Machine-learning estimates for possibly hypothetical materials.

Task: estimate the ML-r2SCAN meta-GGA result for CoSbS₃ [#62].
Answer: DFT+SOC formation energy -0.39 eV per atom

Task: estimate the ML-r2SCAN meta-GGA result for Pd₆AuAg₅ [#65].
Answer: DFT+SOC formation energy -0.09 eV per atom